Calculated results with some random noise added

[approximate HSE06] monoclinic HfO2, Al atom occupying a Hf site paired with an In_Hf substitution (remark: the host may rearrange around Al_Hf–In_Hf(+1); a lower state of Al_Hf–In_Hf(+1) may be missing; the host may rearrange around Al_Hf–In_Hf(0)): E(+1/0) − E_VBM = -0.06 eV